Machine-learning estimates, not calculations

[ML-predicted r2SCAN+rVV10] MoB(001) [I4_1/amd] on SiC(110) [F-43m] (remark: this method failed a lab check: work of separation): work of interfacial separation = 3.35 J m-2
[ML-predicted r2SCAN+rVV10] VFeSb(100) [F-43m] on Sr3P4(110) [Fdd2]: work of interfacial separation = 1.81 J m-2